Estimated by a model fitted to DFT

We ran ML-r2SCAN on chromium hopping between interstitial positions in rutile titania (+2 charge state) and found that its migration barrier is 1.17 eV.